amorphous Zr88Pb12 oxide by ML-r²SCAN with HSE06's shift (remark: a learned potential made the glass; this method failed a lab check) -> estimated Tauc gap 4.41 eV
amorphous Si77Zr23 oxynitride with 6% N by ML-r²SCAN with HSE06's shift (remark: a learned potential made the glass; this method failed a lab check) -> estimated Tauc gap 5.28 eV
amorphous Si–Ta–B–O–N (19 at.% Si, 12.6 at.% Ta, 4.3 at.% B, 40.4 at.% O and 23.7 at.% N) by ML-r²SCAN with HSE06's shift (remark: a learned potential made the glass; this method failed a lab check) -> estimated Tauc gap 3.70 eV
amorphous Hf–Lu–O–N (32 at.% Hf, 4.8 at.% Lu, 47.4 at.% O and 15.8 at.% N) by ML-r²SCAN with HSE06's shift (remark: a learned potential made the glass; this method failed a lab check) -> estimated Tauc gap 3.79 eV
amorphous Sn11.9Nb9.2La8.1Y4.8O66 by ML-r²SCAN with HSE06's shift (remark: a learned potential made the glass; this method failed a lab check) -> estimated Tauc gap 4.26 eV
amorphous B57Nb21Hf16Si6 oxide by ML-r²SCAN with HSE06's shift (remark: a learned potential made the glass; this method failed a lab check) -> estimated Tauc gap 4.64 eV
amorphous Al26.2Si5.9Ta4.8O63.1 by ML-r²SCAN with HSE06's shift (remark: a learned potential made the glass; this method failed a lab check) -> estimated Tauc gap 5.28 eV
amorphous Hf57Si32Nb11 oxide by ML-r²SCAN with HSE06's shift (remark: a learned potential made the glass; this method failed a lab check) -> estimated Tauc gap 4.61 eV
amorphous Ge74Ba26 oxide by ML-r²SCAN with HSE06's shift (remark: a learned potential made the glass; this method failed a lab check) -> estimated Tauc gap 4.43 eV
amorphous Lu17Ca15.7Hf8.7O58.6 by ML-r²SCAN with HSE06's shift (remark: a learned potential made the glass; this method failed a lab check) -> estimated Tauc gap 5.15 eV
amorphous B–Zr–O–N (26.8 at.% B, 17.1 at.% Zr, 19.6 at.% O and 36.5 at.% N) by ML-r²SCAN with HSE06's shift (remark: a learned potential made the glass; this method failed a lab check) -> estimated Tauc gap 3.37 eV
amorphous Hf53Zr32Ti15 oxide by ML-r²SCAN with HSE06's shift (remark: a learned potential made the glass; this method failed a lab check) -> estimated Tauc gap 4.40 eV
amorphous Zr20Si13.3O66.7 by ML-r²SCAN with HSE06's shift (remark: a learned potential made the glass; this method failed a lab check) -> estimated Tauc gap 5.42 eV
amorphous Te84Pb16 oxide by ML-r²SCAN with HSE06's shift (remark: a learned potential made the glass; this method failed a lab check) -> estimated Tauc gap 3.57 eV
amorphous Hf73Mg21Nb6 oxide by ML-r²SCAN with HSE06's shift (remark: a learned potential made the glass; this method failed a lab check) -> estimated Tauc gap 4.70 eV
amorphous GePSeS (atomic ratio Ge:P:Se:S = 20:18:25:37) by ML-r²SCAN with HSE06's shift (remark: a learned potential made the glass; this method failed a lab check) -> estimated Tauc gap 2.00 eV
amorphous Al27.2Si6.3P3.7O62.8 by ML-r²SCAN with HSE06's shift (remark: a learned potential made the glass; this method failed a lab check) -> estimated Tauc gap 6.12 eV
amorphous WAsS (atomic ratio W:As:S = 49:3:48) by ML-r²SCAN with HSE06's shift (remark: a learned potential made the glass; this method failed a lab check) -> estimated Tauc gap 2.37 eV
amorphous In79W11Mg10 oxide by ML-r²SCAN with HSE06's shift (remark: a learned potential made the glass; this method failed a lab check) -> estimated Tauc gap 2.90 eV
amorphous Sn19Al12.8W2.8O65.5 by ML-r²SCAN with HSE06's shift (remark: a learned potential made the glass; this method failed a lab check) -> estimated Tauc gap 3.38 eV
amorphous AsTeSe (atomic ratio As:Te:Se = 44:18:38) by ML-r²SCAN with HSE06's shift (remark: a learned potential made the glass; this method failed a lab check) -> estimated Tauc gap 1.13 eV
amorphous Hf22.3Ge5.9Mg5.2Nb1.4O65.2 by ML-r²SCAN with HSE06's shift (remark: a learned potential made the glass; this method failed a lab check) -> estimated Tauc gap 4.89 eV
amorphous In51Sc42Sr7 oxide by ML-r²SCAN with HSE06's shift (remark: a learned potential made the glass; this method failed a lab check) -> estimated Tauc gap 3.40 eV
amorphous Si30.1Zn4.9O65 by ML-r²SCAN with HSE06's shift (remark: a learned potential made the glass; this method failed a lab check) -> estimated Tauc gap 5.63 eV